Neural-network predictions for known or invented materials (not first-principles results):

With an ML model of a dielectric-dependent hybrid + spin-orbit coupling, we obtain for SrZr<sub>0.5</sub>Ti<sub>0.5</sub>O<sub>3</sub>/LaGa<sub>0.5</sub>Sc<sub>0.5</sub>O<sub>3</sub>, (001) orientation, at the in-plane lattice constant of CaZrO<sub>3</sub> (remark: this method failed a lab check) a VBM of SrZr<sub>0.5</sub>Ti<sub>0.5</sub>O<sub>3</sub> relative to LaGa<sub>0.5</sub>Sc<sub>0.5</sub>O<sub>3</sub> of -0.13 eV.
With ML-r2SCAN, we obtain for Ca3In2N3 [I4/mmm] a bulk elastic modulus of 76 GPa.
Calculations on the Cd(0001)–single-layer PtSe<sub>2</sub> interface with ML-r2SCAN+rVV10 with HSE06 band edges (remark: this method failed a lab check) yield a Schottky barrier to the conduction band of 0.55 eV.
Calculations on monoclinic Ca1 Cl8 I8 K9 Na3 Sr1 [Pc] with ML-r2SCAN+rVV10 yield an estimated electronic band gap of 4.61 eV.